Estimated by a model fitted to DFT

{"formula": "Mo(110) on B-ended ScB2(0001) (aluminium diboride structure)", "xc": "ML-estimated r²SCAN+rVV10", "remark": "this method has passed no lab check, and failed one on pairs that react", "ideal work of separation [J m-2]": 6.11}
{"formula": "Y₅Ge₃(0001) [P6₃/mcm] deposited on AlSb(111)A [F4̄3m]", "xc": "ML-estimated r²SCAN+rVV10", "remark": "this method failed a lab check: work of separation", "ideal work of separation [J m-2]": 2.14}
{"formula": "MnIr(101) [P4/mmm] deposited on LaBr₃(101̄0) [P6₃/m]", "xc": "ML-estimated r²SCAN+rVV10", "remark": "this method failed a lab check: work of separation", "ideal work of separation [J m-2]": 0.65}
{"formula": "BeF₂(011̄1) [P3₁21] deposited on InGaP₂(100) [P4̄m2] [zincblende (110)]", "xc": "ML-estimated r²SCAN+rVV10", "ideal work of separation [J m-2]": 0.51}
{"formula": "LaMg(110) [Pm3̄m] deposited on GeO₂(110) [P4₂/mnm]", "xc": "ML-estimated r²SCAN+rVV10", "remark": "this method failed a lab check: work of separation", "ideal work of separation [J m-2]": 2.44}
{"formula": "Os(0001) [P6₃/mmc] deposited on FePt(100) [P4/mmm]", "xc": "ML-estimated r²SCAN+rVV10", "ideal work of separation [J m-2]": 4.79}
{"formula": "TiSi₂(010) [Cmcm] deposited on HfO₂(001) [Pbca]", "xc": "ML-estimated r²SCAN+rVV10", "remark": "this method failed a lab check: work of separation", "ideal work of separation [J m-2]": 2.22}
{"formula": "BiOI(001) [P4/nmm] deposited on In₄Se₃(100) [Pnnm]", "xc": "ML-estimated r²SCAN+rVV10", "ideal work of separation [J m-2]": 0.32}
{"formula": "TiAl₃(001) [I4/mmm] deposited on BaO₂(001) [I4/mmm]", "xc": "ML-estimated r²SCAN+rVV10", "remark": "this method failed a lab check: work of separation", "ideal work of separation [J m-2]": 4.58}
{"formula": "AgBr(111) [Fm3̄m] deposited on CaMg₂N₂(0001) [P3̄m1]", "xc": "ML-estimated r²SCAN+rVV10", "ideal work of separation [J m-2]": 0.81}
{"formula": "Bi(011̄2) [R3̄m] deposited on Zn(0001) [P6₃/mmc]", "xc": "ML-estimated r²SCAN+rVV10", "ideal work of separation [J m-2]": 0.8}
{"formula": "ScTe(101̄0) [P6₃/mmc] deposited on Fe₃Si(111) [Fm3̄m]", "xc": "ML-estimated r²SCAN+rVV10", "ideal work of separation [J m-2]": 1.54}
{"formula": "BiF₃(100) [Pnma] deposited on GeO₂(100) [P4₂/mnm]", "xc": "ML-estimated r²SCAN+rVV10", "ideal work of separation [J m-2]": 0.83}
{"formula": "TaMoN(001) [P4/nmm] deposited on TcP₃(100) [Pnma]", "xc": "ML-estimated r²SCAN+rVV10", "remark": "this method failed a lab check: work of separation", "ideal work of separation [J m-2]": 1.74}
{"formula": "SmRh(111) [Pm3̄m] deposited on SrZrO₃(110) [Pm3̄m]", "xc": "ML-estimated r²SCAN+rVV10", "remark": "this method failed a lab check: work of separation", "ideal work of separation [J m-2]": 1.78}
{"formula": "TaS₃(102̄) [P2₁/m] deposited on AlAs(110) [F4̄3m]", "xc": "ML-estimated r²SCAN+rVV10", "remark": "this method failed a lab check: work of separation", "ideal work of separation [J m-2]": 0.3}
{"formula": "P63/mcm Zr5Si3(10-10) on P6422 TaSi2(10-10)", "xc": "ML-estimated r²SCAN+rVV10", "ideal work of separation [J m-2]": 4.12}
{"formula": "Nb₃Ge(110) [Pm3̄n] deposited on SrWO₄(112) [I4₁/a]", "xc": "ML-estimated r²SCAN+rVV10", "remark": "this method failed a lab check: work of separation", "ideal work of separation [J m-2]": 1.59}
{"formula": "YPO₄(100) [I4₁/amd] deposited on HfGeO₄(112) [I4₁/a]", "xc": "ML-estimated r²SCAN+rVV10", "ideal work of separation [J m-2]": 2.04}
{"formula": "Mo₅Ge₃(110) [I4/mcm] deposited on SiO₂(101̄1) [P3₂21]", "xc": "ML-estimated r²SCAN+rVV10", "remark": "this method failed a lab check: work of separation", "ideal work of separation [J m-2]": 2.84}
{"formula": "V(111) [Im3̄m] deposited on Rh(111) [Fm3̄m]", "xc": "ML-estimated r²SCAN+rVV10", "ideal work of separation [J m-2]": 5.74}
{"formula": "TaS₃(101̄) [P2₁/m] deposited on CuGaSe₂(101) [I4̄2d]", "xc": "ML-estimated r²SCAN+rVV10", "remark": "this method failed a lab check: work of separation", "ideal work of separation [J m-2]": 0.34}
{"formula": "P-6m2 WC(11-20) on P63/mmc Zr(10-10)", "xc": "ML-estimated r²SCAN+rVV10", "ideal work of separation [J m-2]": 5.66}
{"formula": "ScPt(111) [Pm3̄m] deposited on NdCd(100) [Pm3̄m]", "xc": "ML-estimated r²SCAN+rVV10", "ideal work of separation [J m-2]": 3.08}
{"formula": "Sb(0001) on MoC(10−11) (tungsten carbide structure)", "xc": "ML-estimated r²SCAN+rVV10", "remark": "this method has passed no lab check, and failed one on pairs that react", "ideal work of separation [J m-2]": 1.54}
{"formula": "Fm-3m HfC(100) on Cmmm Nb5B6(010)", "xc": "ML-estimated r²SCAN+rVV10", "ideal work of separation [J m-2]": 5.53}
{"formula": "Sc₂C(0001) [P3̄m1] deposited on Tm₂O₂S(0001) [P3̄m1]", "xc": "ML-estimated r²SCAN+rVV10", "remark": "this method failed a lab check: work of separation", "ideal work of separation [J m-2]": 2.74}
{"formula": "orthorhombic perovskite-structured CaTiO₃(100)–Ni(001) interface", "xc": "ML-estimated r²SCAN+rVV10", "remark": "this method failed a lab check: a work of adhesion's change between two substrates", "ideal work of separation [J m-2]": 1.51}
{"formula": "Pnma NiGe(001) on Pnma TiSi(210)", "xc": "ML-estimated r²SCAN+rVV10", "ideal work of separation [J m-2]": 2.3}
{"formula": "Im-3m Nb(111) on Fd-3m C(100)", "xc": "ML-estimated r²SCAN+rVV10", "remark": "this method failed a lab check: work of separation", "ideal work of separation [J m-2]": 5.52}
{"formula": "TiH₂(101) [I4/mmm] deposited on ZnGa₂Se₄(001) [I4̄]", "xc": "ML-estimated r²SCAN+rVV10", "remark": "this method failed a lab check: work of separation", "ideal work of separation [J m-2]": 1.09}
{"formula": "V₃S(110) [I4̄2m] deposited on AlSb(100) [F4̄3m]", "xc": "ML-estimated r²SCAN+rVV10", "remark": "this method failed a lab check: work of separation", "ideal work of separation [J m-2]": 1.82}